Machine-learning estimates, not calculations

crystal & theory & remark & work of separation [J/m²] \\
\hline
I4/mmm TiAl3(001) on I41/a SrZnF4(101) & ML-predicted r2SCAN+rVV10 & this method failed a lab check: work of separation & 1.54 \\
B2 SmRh (110) deposited on cubic InP (110) & ML-predicted r2SCAN+rVV10 & this method failed a lab check: work of separation & 1.99 \\
Au(111) on Sr-ended SrHfO3(010) (orthorhombic perovskite structure) & ML-predicted r2SCAN+rVV10 & this method failed a lab check: a work of adhesion's change between two substrates & 0.83 \\
monoclinic NbSe$_{3}$ (001) deposited on tetragonal Ta$_{2}$Se (001) & ML-predicted r2SCAN+rVV10 & - & 0.48 \\
cubic CsPbCl$_{3}$ (100) deposited on tetragonal BaSrTi$_{2}$O$_{6}$ (110) [perovskite (100)] & ML-predicted r2SCAN+rVV10 & - & 1.14 \\
Pm-3m YbIn(100) on Pm-3m Na3OCl(110) & ML-predicted r2SCAN+rVV10 & this method failed a lab check: work of separation & 0.94 \\
α-Co$_{2}$Si (100) deposited on cubic PdCu$_{3}$ (110) & ML-predicted r2SCAN+rVV10 & - & 4.12 \\
β-Co (100) deposited on cubic SrF$_{2}$ (111) & ML-predicted r2SCAN+rVV10 & this method failed a lab check: work of separation & 0.39 \\
cubic Cu$_{3}$Au (100) deposited on tetragonal Zr$_{2}$Ni (110) & ML-predicted r2SCAN+rVV10 & - & 3.59 \\
P-421m BaS3(100) on F-43m CdS(111)A & ML-predicted r2SCAN+rVV10 & - & 0.84 \\
tetragonal TaAs (001) deposited on body-centered cubic Ta (110) & ML-predicted r2SCAN+rVV10 & - & 5.19 \\
cubic Co$_{2}$MnSi (110) deposited on tetragonal NbP (103) & ML-predicted r2SCAN+rVV10 & - & 3.01 \\
P4/mmm CuAu(101) on R-3m AgScO2(01-12) & ML-predicted r2SCAN+rVV10 & this method failed a lab check: work of separation & 1.1 \\
cubic BeSe (100) deposited on rhombohedral BaGeF$_{6}$ (01$\bar{1}$2) & ML-predicted r2SCAN+rVV10 & - & 0.79 \\
rhombohedral Zr$_{3}$O (10$\bar{1}$1) deposited on hexagonal SrPd$_{5}$ (10$\bar{1}$0) & ML-predicted r2SCAN+rVV10 & - & 4.81 \\
trigonal SiO$_{2}$ (10$\bar{1}$0) deposited on orthorhombic BaI$_{2}$ (101) & ML-predicted r2SCAN+rVV10 & - & 0.68 \\
Pm-3m LaSn3(110) on P42/mnm ZnF2(110) & ML-predicted r2SCAN+rVV10 & this method failed a lab check: work of separation & 1.27 \\
Fm-3m PbS(100) on Pn-3m Cu2O(110) & ML-predicted r2SCAN+rVV10 & - & 1.27 \\
rhombohedral YOF (0001) deposited on cubic ThO$_{2}$ (111) & ML-predicted r2SCAN+rVV10 & - & 1.62 \\
cubic CoAl (110) deposited on rhombohedral CuAlO$_{2}$ (01$\bar{1}$2) & ML-predicted r2SCAN+rVV10 & this method failed a lab check: work of separation & 1.31 \\
hexagonal AlB$_{2}$ (10$\bar{1}$1) deposited on face-centered cubic Pd (111) & ML-predicted r2SCAN+rVV10 & - & 3.98 \\
hexagonal MoC (11$\bar{2}$0) deposited on tetragonal TiGa$_{3}$ (101) & ML-predicted r2SCAN+rVV10 & - & 3.68 \\
scheelite-type SrZnF$_{4}$ (001) deposited on cubic RbI (100) & ML-predicted r2SCAN+rVV10 & - & 0.47 \\
R32 Ni3Se2(10-11) on Im-3m Ta(110) & ML-predicted r2SCAN+rVV10 & - & 3.35 \\